Machine-learning estimates, not calculations

ML-predicted r2SCAN+rVV10 gives P21/c Co2Al9(001) on P42/mnm RuO2(110) a work of separation per unit area of 3.63 J/m².
ML-predicted r2SCAN+rVV10 predicts that a 1T-PtTe<sub>2</sub>(0001)/orthorhombic Cu<sub>2</sub>SnTe<sub>3</sub>(010) junction has a work of separation per unit area of 0.32 J/m².
ML-predicted r2SCAN+rVV10 gives a cubic GeTe(110)/rock-salt LiI(110) junction a work of separation per unit area of 0.49 J/m².
ML-predicted r2SCAN+rVV10 predicts that a cubic LaNi<sub>2</sub>(100)/cubic YSe(100) junction has a work of separation per unit area of 1.46 J/m².
ML-predicted r2SCAN+rVV10 predicts that an orthorhombic Mo<sub>2</sub>C(111)/tetragonal ZnP<sub>2</sub>(001) junction (remark: this method failed a lab check: work of separation) has a work of separation per unit area of 2.41 J/m².
ML-predicted r2SCAN+rVV10 gives Fd-3m YIr2(110) on P-43m Cu3TaS4(110) (remark: this method failed a lab check: work of separation) a work of separation per unit area of 2.24 J/m².
ML-predicted r2SCAN+rVV10 predicts that the Rh(001)/VN(001) interface (remark: this method has passed no lab check, and failed one on pairs that react) has an interface separation energy of 2.9 J/m².
ML-predicted r2SCAN+rVV10 gives a tetragonal FePt(101)/cubic Si(110) junction (remark: this method failed a lab check: work of separation) a work of separation per unit area of 3.34 J/m².
ML-predicted r2SCAN+rVV10 predicts that a hexagonal Ru(0001)/rhombohedral In<sub>6</sub>WO<sub>12</sub>(0001) junction (remark: this method failed a lab check: work of separation) has a work of separation per unit area of 1.65 J/m².
ML-predicted r2SCAN+rVV10 gives F-43m GaSb(110) on I-42d CuAlTe2(110) a work of separation per unit area of 1.13 J/m².
ML-predicted r2SCAN+rVV10 gives an orthorhombic Nb<sub>2</sub>C(201)/orthorhombic AlGaN<sub>2</sub>(010) [wurtzite (10-10)] junction (remark: this method failed a lab check: work of separation) a work of separation per unit area of 2.95 J/m².
ML-predicted r2SCAN+rVV10 predicts that an orthorhombic Ir<sub>2</sub>Si(100)/rhombohedral RbLuS<sub>2</sub>(0001) junction (remark: this method failed a lab check: work of separation) has a work of separation per unit area of 0.44 J/m².